Estimates from a network trained on simulations for possibly hypothetical materials (not simulated directly):

When the TaNi$_{2}$/AlGaSb$_{2}$(110) contact is calculated with ML-DFT-r2SCAN, the interface energy is 0.74 J/m².
We ran an ML model of the study of a defect (r²SCAN+rVV10, against HSE06's band edges) on a substitutional dysprosium impurity at the cadmium site (DyCd) in tetragonal CdBe$_{4}$Te$_{5}$ (I$\bar{4}$m2) (remark: further charges may be stable) and found that its defect's formation energy in mid-gap, under the growth that favours it is 2.18 eV.
We ran ML-r²SCAN and r²SCAN+rVV10 on PbAsF7 (P-1) and found that its electronic permittivity is 2.66.
When the (001) surface of Sb2Te3 (Fddd) is calculated with ML-DFT-r2SCAN, the ionization energy is 4.90 eV.
We ran ML-DFT-r2SCAN on a neutral missing dysprosium atom (VDy) in orthorhombic Dy$_{2}$Al$_{3}$ (Fdd2) (Dy-rich) and found that its formation energy is 3.11 eV.
When the (013) surface of CdGeAsP (I212121) is calculated with ML-DFT-r2SCAN, the surface energy is 0.68 J/m².
When Y2CuHfO6 (P21/m) is calculated with ML-DFT-r2SCAN, the electronic permittivity is 5.03.
We ran ML-r²SCAN with HSE06 band edges on interstitial O in HfO2 (I41/amd) (in the growth that favours it most) (remark: further charges may be stable) and found that its formation energy with Fermi level in mid gap is 1.57 eV.
When triclinic Mn$_{3}$Ta$_{6}$O$_{11}$ (P1) is calculated with ML-r²SCAN+U (remark: without LO-TO splitting), the highest zone-center phonon is 704 cm⁻¹.
When Al$_{x}$Ga$_{1-x}$Sb (x = 0.125)/In$_{0.6875}$Al$_{0.3125}$As$_{0.5}$P$_{0.5}$, strained to InP (110) is calculated with ML-HSE06 with spin–orbit coupling (remark: this method failed a lab check), the hole barrier from the first layer into the second is 1.20 eV.
When Sn–Ge–Te–Se glass (20 at.% Sn, 30 at.% Ge, 16 at.% Te and 34 at.% Se) is calculated with ML-r²SCAN with HSE06's shift (remark: a learned potential made the glass; this method failed a lab check), the predicted Tauc gap is 0.66 eV.
We ran ML-DFT-r2SCAN on tetragonal Ba$_{8}$Sr$_{7}$CaTi$_{16}$O$_{48}$(112) (I4/mmm) and found that its surface energy is 1.25 J/m².
When triclinic RbLiBi$_{2}$Te$_{4}$O$_{16}$ (P1) is calculated with ML-r²SCAN+rVV10, the mean lattice thermal conductivity with one isotope of each element at 300 K by the Boltzmann equation in r2SCAN is 2.10 W/(m K).
We ran ML-r²SCAN+U on orthorhombic YFeH$_{2}$F$_{4}$ (Immm) and found that its hole mass is 9.0 m_e.
We ran ML-DFT-r2SCAN on Ba3SrSc2Sb2O12 (R3) and found that its shear modulus is 91 GPa.
When amorphous Al56Mg35B9 oxynitride with 27% N is calculated with ML-r²SCAN+rVV10 (remark: a learned potential made the glass), the Young's modulus is 146 GPa.
We ran ML-r²SCAN+rVV10 on Si-ended RuSi(111) with a Bi(0001) overlayer (remark: this method failed a lab check) and found that its work of separation is 1.09 J/m².
When rhombohedral Sm$_{3}$GaO$_{6}$ (R$\bar{3}$) is calculated with ML-DFT-r2SCAN, the formation energy is -3.32 eV per atom.
When LaRhTe (P3m1) is calculated with ML-DFT-r2SCAN, the predicted band gap is 0.00 eV.
We ran ML-DFT-r2SCAN on L12 MgAl$_{3}$ and found that its phonon-limited resistivity at 300 K is 3.55 μΩ cm.
We ran ML-DFT-r2SCAN on tetragonal YNiSi (I4$_{1}$md) and found that its phonon-limited resistivity at 300 K is 45.5 μΩ cm.
We ran ML-DFT-r2SCAN on cubic MnIr$_{3}$ (Pm$\bar{3}$m) and found that its formation energy is -0.22 eV per atom.
When orthorhombic UPdAl(121) (Imma) is calculated with ML-DFT-r2SCAN, the adsorption energy of NH3 by r2SCAN is -0.92 eV.
We ran ML-r²SCAN+rVV10 on ML h-BN in contact with Mo(100) and found that its unrelaxed work of separation is 1.50 J/m².